At the ML-DFT (r2SCAN) level, largely disordered Zr₃Zn on top of a-ZrO₂, with 7 O/nm² at the interface (remark: a learned potential made the glass; this method failed a lab check) shows an EWF of 3.58 eV.
At the ML-DFT (r2SCAN) level, largely disordered BePd on top of a-HfSiO₄ (remark: a learned potential made the glass; this method failed a lab check) shows an EWF of 4.39 eV.
At the ML-DFT (r2SCAN) level, crystalline MoYN₂ on top of a-ZrO₂ (remark: a learned potential made the glass; this method failed a lab check) shows an EWF of 3.54 eV.
At the ML-DFT (r2SCAN) level, Au₃Ag on top of a-SiO₂ (remark: a learned potential made the glass; this method failed a lab check) shows an EWF of 4.40 eV.
According to ML-DFT (r2SCAN), AlCr on top of a-SiO₂ (remark: a learned potential made the glass; this method failed a lab check) has an EWF of 3.89 eV.
At the ML-DFT (r2SCAN) level, crystalline ZrAlC2 on amorphous Al2O3 (remark: a learned potential made the glass; this method failed a lab check) shows an EWF of 3.54 eV.
According to ML-DFT (r2SCAN), crystalline ScTaN₂ on top of a-ZrO₂, with 2 O/nm² at the interface (remark: a learned potential made the glass; this method failed a lab check) has an EWF of 3.80 eV.
At the ML-DFT (r2SCAN) level, Bi3Ni on amorphous Al2O3 (remark: a learned potential made the glass; this method failed a lab check) shows an EWF of 4.34 eV.
At the ML-DFT (r2SCAN) level, Os3Mg on amorphous HfO2 (remark: a learned potential made the glass; this method failed a lab check) shows an EWF of 3.59 eV.
At the ML-DFT (r2SCAN) level, Ca3Ir on amorphous Al2O3 with 7 O/nm² between them (remark: a learned potential made the glass; this method failed a lab check) shows an EWF of 3.31 eV.
According to ML-DFT (r2SCAN), AgLa on top of a-HfSiO₄ (remark: a learned potential made the glass; this method failed a lab check) has an EWF of 3.72 eV.
According to ML-DFT (r2SCAN), TlMo on amorphous ZrO2 (remark: a learned potential made the glass; this method failed a lab check) has an EWF of 4.02 eV.
According to ML-DFT (r2SCAN), HfRh on top of a-ZrO₂ (remark: a learned potential made the glass; this method failed a lab check) has an EWF of 3.81 eV.
At the ML-DFT (r2SCAN) level, Cr₃Cd on top of a-HfO₂ (remark: a learned potential made the glass; this method failed a lab check) shows an EWF of 3.79 eV.
According to ML-DFT (r2SCAN), crystalline Sc on top of a-ZrO₂ (remark: a learned potential made the glass; this method failed a lab check) has an EWF of 3.49 eV.
According to ML-DFT (r2SCAN), Fe3Ag on amorphous HfO2 (remark: a learned potential made the glass; this method failed a lab check) has an EWF of 4.00 eV.
According to ML-DFT (r2SCAN), PtTa on amorphous Al2O3 (remark: a learned potential made the glass; this method failed a lab check) has an EWF of 4.31 eV.
According to ML-DFT (r2SCAN), Tc3Ti on amorphous SiO2 (remark: a learned potential made the glass; this method failed a lab check) has an EWF of 4.08 eV.
At the ML-DFT (r2SCAN) level, crystalline W3TaN4 on amorphous HfO2 (remark: a learned potential made the glass; this method failed a lab check) shows an EWF of 4.75 eV.
According to ML-DFT (r2SCAN), crystalline Os₃Pt on top of a-Al₂O₃ (remark: a learned potential made the glass; this method failed a lab check) has an EWF of 5.21 eV.
According to ML-DFT (r2SCAN), Au₃Ba on top of a-Al₂O₃, with 2 O/nm² at the interface (remark: a learned potential made the glass; this method failed a lab check) has an EWF of 3.97 eV.
At the ML-DFT (r2SCAN) level, crystalline TaAlN2 on amorphous HfO2 (remark: a learned potential made the glass; this method failed a lab check) shows an EWF of 3.94 eV.
According to ML-DFT (r2SCAN), BeLu on top of a-HfO₂ (remark: a learned potential made the glass; this method failed a lab check) has an EWF of 3.33 eV.
At the ML-DFT (r2SCAN) level, AlSi on amorphous Al2O3 (remark: a learned potential made the glass; this method failed a lab check) shows an EWF of 3.74 eV.